Machine-learning estimates for real and hypothetical materials (not calculations).

1. amorphous Sb40Ge15Te45: ML-r2SCAN with HSE06's shift (remark: a learned potential made the glass; this method failed a lab check) estimated Tauc optical gap 0.43 eV